Values estimated by a neural network for materials that may not exist

Calculations on a dilute As solute in In (space group I4/mmm) with ML-r²SCAN yield an enthalpy of dissolution of the solute from its elemental form of 0.44 eV.
Calculations on the dilute limit of Ga doping in fcc Pd with ML-r²SCAN yield an enthalpy of dissolution of the solute from its elemental form of -2.02 eV.
With ML-r²SCAN, we obtain for the dilute limit of Ta doping in fcc Ag an enthalpy of dissolution of the solute from its elemental form of 2.21 eV.
With ML-r²SCAN, we obtain for the dilute limit of Ga doping in hexagonal Mg (space group #194) an enthalpy of dissolution of the solute from its elemental form of -0.26 eV.
Calculations on the dilute limit of Au doping in bcc Cr with ML-r²SCAN yield an enthalpy of dissolution of the solute from its elemental form of 1.01 eV.
Calculations on the dilute limit of Ti doping in body-centered cubic Mo with ML-r²SCAN yield an enthalpy of dissolution of the solute from its elemental form of -0.98 eV.
Calculations on the dilute limit of Ni doping in hexagonal Hf (space group #194) with ML-r²SCAN yield an enthalpy of dissolution of the solute from its elemental form of 0.69 eV.
With ML-r²SCAN, we obtain for the dilute limit of Te doping in cubic Pt (space group #229) an enthalpy of dissolution of the solute from its elemental form of 0.65 eV.
With ML-r²SCAN+rVV10, we obtain for the dilute limit of Ir doping in rhombohedral Bi (space group #166) an enthalpy of dissolution of the solute from its elemental form of 1.92 eV.
Calculations on the dilute limit of Ge doping in hexagonal Zr (space group #194) with ML-r²SCAN yield an enthalpy of dissolution of the solute from its elemental form of -1.07 eV.